Neither calculated nor measured, every value below is a machine-learned model's estimate of what the named method would find. Some random noise has been added.

When substitutional Hf next to an interstitial W atom in silicon is treated with surrogate HSE06, the binding energy (positive if they attract) (between neutral defects) is 1.61 eV.
According to surrogate HSE06, the binding energy for neutral pair from neutral constituents (positive = bound) for interstitial Mn next to interstitial Ti in monoclinic HfO2 (P21/c) equals 1.0 eV.
When the defect in diamond cubic Si made by adding Zr at an interstitial site to a vacancy with two Te on neighbouring lattice sites is treated with surrogate HSE06, the capture energy (drop in energy on adding one neutral interstitial to the neutral cluster) is about 2.15 eV.
Result for ruthenium aluminide (110) on spinel-structured magnesium aluminate (001) with a sheet density of 3.1e14 F atoms per cm² between them (remark: not checked against measurements), surrogate r²SCAN level, interfacial work of separation (both surfaces relaxed, impurity retained by the one that binds it more strongly): about 0.4 J m-2.
For a vacancy of La next to Mg on La's site in hexagonal La2O3 (P-3m1), we find the surrogate HSE06 pair binding energy (neutral defects, isolated defects minus complex) to be -0.49 eV.
